A fitted model's guesses (not calculations).

We ran ML-r²SCAN with HSE06's shift on amorphous aluminum silicon titanium oxide (Al0.56Si0.37Ti0.07O1.72) (remark: a learned potential made the glass; this method failed a lab check) and found that its estimated Tauc gap energy ET is 4.44 eV.
When amorphous aluminum titanium tin hafnium oxide (Al0.46Ti0.27Sn0.21Hf0.06O1.77) is calculated with ML-r²SCAN with HSE06's shift (remark: a learned potential made the glass; this method failed a lab check), the estimated Tauc gap energy ET is 4.17 eV.
When a-AlHfON (40.1 at.% Al, 4.5 at.% Hf, 28.3 at.% O and 27.2 at.% N) is calculated with ML-r²SCAN with HSE06's shift (remark: a learned potential made the glass; this method failed a lab check), the estimated Tauc gap energy ET is 4.19 eV.
We ran ML-r²SCAN with HSE06's shift on a-W-Ta-O (cation ratio W:Ta = 79:21) (remark: a learned potential made the glass; this method failed a lab check) and found that its estimated Tauc gap energy ET is 3.97 eV.
We ran ML-r²SCAN with HSE06's shift on a-Hf-As-Se-Ta (29 at.% As, 21 at.% Se and 15 at.% Ta, balance Hf) (remark: a learned potential made the glass; this method failed a lab check) and found that its estimated Tauc gap energy ET is 2.39 eV.
When a-Si29.1Ca9.2O49.9N11.7 is calculated with ML-r²SCAN with HSE06's shift (remark: a learned potential made the glass; this method failed a lab check), the estimated Tauc gap energy ET is 5.77 eV.
When amorphous boron silicon barium oxide (B0.52Si0.24Ba0.24O1.5) is calculated with ML-r²SCAN with HSE06's shift (remark: a learned potential made the glass; this method failed a lab check), the estimated Tauc gap energy ET is 6.63 eV.
When amorphous tin boron aluminum oxide (Sn0.52B0.29Al0.19O1.76) is calculated with ML-r²SCAN with HSE06's shift (remark: a learned potential made the glass; this method failed a lab check), the estimated Tauc gap energy ET is 3.18 eV.
We ran ML-r²SCAN with HSE06's shift on a-Se-Te-Ge-As (27 at.% Te, 22 at.% Ge and 15 at.% As, balance Se) (remark: a learned potential made the glass; this method failed a lab check) and found that its estimated Tauc gap energy ET is 1.03 eV.
We ran ML-r²SCAN with HSE06's shift on amorphous Si50Zr35P15 oxide (remark: a learned potential made the glass; this method failed a lab check) and found that its estimated Tauc gap energy ET is 5.83 eV.
We ran ML-r²SCAN with HSE06's shift on amorphous Sr64S36 oxide (remark: a learned potential made the glass; this method failed a lab check) and found that its estimated Tauc gap energy ET is 5.70 eV.
When amorphous Ge76Bi24 oxide is calculated with ML-r²SCAN with HSE06's shift (remark: a learned potential made the glass; this method failed a lab check), the estimated Tauc gap energy ET is 4.45 eV.
We ran ML-r²SCAN with HSE06's shift on amorphous Si61Ti22Cu17 oxide (remark: a learned potential made the glass; this method failed a lab check) and found that its estimated Tauc gap energy ET is 4.52 eV.
When amorphous Cr76B24 oxide is calculated with ML-r²SCAN with HSE06's shift (remark: a learned potential made the glass; this method failed a lab check), the estimated Tauc gap energy ET is 3.78 eV.
When a-Si30.4P8.1O22.8N38.8 is calculated with ML-r²SCAN with HSE06's shift (remark: a learned potential made the glass; this method failed a lab check), the estimated Tauc gap energy ET is 4.96 eV.
We ran ML-r²SCAN with HSE06's shift on a-Se-Ga (6 at.% Ga, balance Se) (remark: a learned potential made the glass; this method failed a lab check) and found that its estimated Tauc gap energy ET is 1.39 eV.